| Formula | Space group | Functional | Enthalpy of formation [eV per atom] |
|---|---|---|---|
| Zr2TaC3 | Immm | ML-DFT-r2SCAN | -0.9 |